{"compound": "Mo3Si/Ge(110) Schottky junction", "method": "ML-r2SCAN with HSE06 band edges", "remark": "this method failed a lab check", "electron Schottky barrier [eV]": 0.54}
{"compound": "ScGe/diamond(111) Schottky junction", "method": "ML-r2SCAN with HSE06 band edges", "remark": "this method failed a lab check", "electron Schottky barrier [eV]": 4.04}
{"compound": "Ni3Sn4 on Ge(111)", "method": "ML-r2SCAN with HSE06 band edges", "remark": "this method failed a lab check", "electron Schottky barrier [eV]": 0.67}
{"compound": "Zr2Cu/GaN(10-10) Schottky junction", "method": "ML-r2SCAN with HSE06 band edges", "remark": "this method failed a lab check", "electron Schottky barrier [eV]": 0.69}
{"compound": "CuAl2 on ZnSe(001)", "method": "ML-r2SCAN with HSE06 band edges", "remark": "this method failed a lab check", "electron Schottky barrier [eV]": 0.69}
{"compound": "V3Rh/Ga2AsSb(110) Schottky junction", "method": "ML-r2SCAN with HSE06 band edges", "remark": "this method failed a lab check", "electron Schottky barrier [eV]": 0.13}
{"compound": "Ti2In5/AlGaN2(000-1) Schottky junction", "method": "ML-r2SCAN with HSE06 band edges", "remark": "this method failed a lab check", "electron Schottky barrier [eV]": 1.77}
{"compound": "YIr/O-terminated diamond(110) Schottky junction", "method": "ML-r2SCAN with HSE06 band edges", "remark": "this method failed a lab check", "electron Schottky barrier [eV]": 3.87}
{"compound": "ReB2/GaN(10-10) Schottky junction", "method": "ML-r2SCAN with HSE06 band edges", "remark": "this method failed a lab check", "electron Schottky barrier [eV]": 0.64}
{"compound": "ScB2/c-BN(110) Schottky junction", "method": "ML-r2SCAN with HSE06 band edges", "remark": "this method failed a lab check", "electron Schottky barrier [eV]": 3.00}
{"compound": "YPt3/c-BN(001) Schottky junction", "method": "ML-r2SCAN with HSE06 band edges", "remark": "this method failed a lab check", "electron Schottky barrier [eV]": 3.89}
{"compound": "Mo2N/ZnO(0001) Schottky junction", "method": "ML-r2SCAN with HSE06 band edges", "remark": "this method failed a lab check", "electron Schottky barrier [eV]": -0.24}